ML estimates for materials that may not exist (not calculations):

ML-r²SCAN gives the interface between largely disordered ZrW and a-ZrO2, interfacial oxygen 4.5 nm⁻² (remark: a learned potential made the glass) a W_sep (unrelaxed) of 4.00 J/m².
ML-r²SCAN predicts that the interface between crystalline Pd and a-HfO2 (remark: a learned potential made the glass) has a W_sep (unrelaxed) of 1.11 J/m².
ML-r²SCAN predicts that largely disordered CaZr on amorphous ZrO2 with 2 O/nm² between them (remark: a learned potential made the glass) has a W_sep (unrelaxed) of 4.35 J/m².
ML-r²SCAN gives Ga3Be on amorphous Al2O3 (remark: a learned potential made the glass) a W_sep (unrelaxed) of 1.17 J/m².
ML-r²SCAN gives the interface between crystalline RhN and a-HfO2, interfacial oxygen 2 nm⁻² (remark: a learned potential made the glass) a W_sep (unrelaxed) of 2.54 J/m².
ML-r²SCAN predicts that the interface between ZrNb and a-ZrO2, interfacial oxygen 7 nm⁻² (remark: a learned potential made the glass) has a W_sep (unrelaxed) of 3.29 J/m².
ML-r²SCAN gives the interface between crystalline Hf3ZrN4 and a-HfO2 (remark: a learned potential made the glass) a W_sep (unrelaxed) of 2.58 J/m².
ML-r²SCAN predicts that the interface between crystalline Mo3TaC4 and a-ZrO2, interfacial oxygen 2 nm⁻² (remark: a learned potential made the glass) has a W_sep (unrelaxed) of 3.29 J/m².
ML-r²SCAN predicts that the interface between HfPd and a-SiO2 (remark: a learned potential made the glass) has a W_sep (unrelaxed) of 1.93 J/m².
ML-r²SCAN predicts that the interface between W3Zr and a-SiO2 (remark: a learned potential made the glass) has a W_sep (unrelaxed) of 2.41 J/m².
ML-r²SCAN predicts that the interface between Cd3Zn and a-HfSiO4 (remark: a learned potential made the glass) has a W_sep (unrelaxed) of 0.33 J/m².
ML-r²SCAN gives the interface between RuW and a-ZrO2, interfacial oxygen 2 nm⁻² (remark: a learned potential made the glass) a W_sep (unrelaxed) of 3.00 J/m².
ML-r²SCAN predicts that the interface between Re3Lu and a-SiO2 (remark: a learned potential made the glass) has a W_sep (unrelaxed) of 2.30 J/m².
ML-r²SCAN predicts that the interface between crystalline PtTa and a-Al2O3 (remark: a learned potential made the glass) has a W_sep (unrelaxed) of 3.06 J/m².
ML-r²SCAN predicts that the interface between crystalline Ti3Fe and a-Al2O3 (remark: a learned potential made the glass) has a W_sep (unrelaxed) of 4.13 J/m².
ML-r²SCAN gives the interface between crystalline PtTa and a-SiO2 (remark: a learned potential made the glass) a W_sep (unrelaxed) of 1.99 J/m².